At the ML-HSE06 level, K2Tb6Zn2PdO13 in P4_2/m, no. 84 (remark: 4f levels left out) shows an estimated bandgap of 3.53 eV. At the ML-HSE06 level, NaFeSiBO6 in P21 shows an estimated bandgap of 1.64 eV. At the ML-HSE06 level, Ac2YFeCu2Bi2O10 in R3, no. 146 shows an estimated bandgap of 2.47 eV. At the ML-HSE06 level, NaBa4Ge2ON5 in P-1, no. 2 shows an estimated bandgap of 2.80 eV.